compound	space group	functional	estimated Eg,surf [eV]
(011̄5)-oriented Ba₃Ta₂O₈ surface	R3̄m	ML-r²SCAN	4.69